Machine-learning estimates for materials that may not exist

Crystal	Symmetry	System	Method	Remark	Result
Fe₀.₉₂B₀.₀₄Zr₀.₀₄ amorphous alloy	-	-	ML-r2SCAN meta-GGA	a learned potential made the glass	ΔE_form 0.10 eV/atom
TaIr₃B₄	P6₃/m, No. 176	-	ML-r2SCAN meta-GGA	-	bulk modulus B0 312 GPa
RbZnSc₂P₃	Ama2, No. 40	-	ML-r2SCAN meta-GGA	-	predicted energy band gap 0.24 eV
a-Ta₀.₈Hf₀.₁₁Zr₀.₀₅Ti₀.₀₄O₂.₄	-	-	ML-r2SCAN+rVV10	a learned potential made the glass	elastic modulus (E) 98 GPa
amorphous Y70Al20Ca10 oxynitride with 22% N	-	-	ML-r2SCAN with HSE06's shift	a learned potential made the glass; this method failed a lab check	predicted Tauc optical gap 3.66 eV
a-Ti₀.₄₇Si₀.₃₅Sc₀.₁₈O₁.₉₁	-	-	an ML model of a learned potential	-	mass per unit volume 3.35 g/cm^3
RuAl(110) on an orthorhombic perovskite-type LaScO₃(001) substrate	-	-	ML-r2SCAN+rVV10 with HSE06 band edges	-	n-SBH 2.36 eV
neodymium pyrogermanate	Fd3̄m, No. 227	neutral V_O defect, under oxygen-rich conditions	ML-r2SCAN meta-GGA	-	formation energy E_f 5.27 eV
WPt6Cu	P4/mmm	-	ML-r2SCAN meta-GGA	-	predicted energy band gap 0.00 eV
MnRhGa	P6₃/mmc, No. 194	-	ML-DFT-LDA	-	predicted energy band gap 0.00 eV
P63/mmc Ta4AlC3(0001) on F-43m BN(110)	-	-	ML-r2SCAN+rVV10	this method failed a lab check	interfacial work of separation 2.87 J m⁻²
amorphous silicon scandium aluminum oxynitride (Si₀.₈₃Sc₀.₁Al₀.₀₇O₁.₅₉N₀.₂₁₇)	-	-	ML-HSE06 hybrid DFT	a learned potential made the glass	predicted bandgap with tail states 4.86 eV
CrCaO₄	P2₁/c, No. 14	-	ML-r2SCAN+U, with HSE06's ε∞	-	static k value 9.1
TmPt₂Ag	Fm3̄m, No. 225	(100) facet	an ML model of the study of adsorption in HSE06+D4 (starting from r2SCAN's structures)	-	energy of adsorption of sulfur from D4-corrected HSE06 -2.10 eV
a-Si₀.₉₁Hf₀.₀₉	-	-	ML-r2SCAN meta-GGA	a learned potential made the glass	ΔE_form 0.19 eV/atom
Hf₃Sc gate electrode on SiO₂	-	-	ML-r2SCAN meta-GGA	a learned potential made the glass; this method failed a lab check	effective work function (EWF) 3.52 eV
Ca₂HgN	Cmcm, No. 63	-	ML-r2SCAN, quasi-harmonic to first order	-	average linear CTE at 300 K (r2SCAN) 17.3 10⁻⁶/K
HfSn/c-BN(110) metal-semiconductor junction	-	-	ML-r2SCAN with HSE06 band edges	this method failed a lab check	n-SBH 3.07 eV
CaAl2Te4	P4/nbm	Mn on Al's site	ML-HSE06 hybrid DFT	further charges may be stable	acceptor ionization energy (0/-) 0.30 eV
BaNb2F12	P-1	interstitial F	ML-HSE06 hybrid DFT	further charges may be stable	acceptor ionization energy (0/-) 2.70 eV
tin	Fd3̄m, No. 227	isolated Zn solute atom	ML-r2SCAN meta-GGA	-	solution energy relative to the elemental solute 0.50 eV
Sc3CuSnSe7	P63	-	ML-r2SCAN meta-GGA	-	shear modulus G 24.2 GPa
InTaAlN	R3̄m, No. 166	-	ML-r2SCAN meta-GGA	-	shear modulus G 52 GPa
amorphous silicon yttrium lanthanum oxynitride (Si₀.₈₅Y₀.₁₂La₀.₀₃O₀.₉₈₃N₀.₆₂₈)	-	-	ML-HSE06 hybrid DFT	a learned potential made the glass	predicted bandgap with tail states 4.47 eV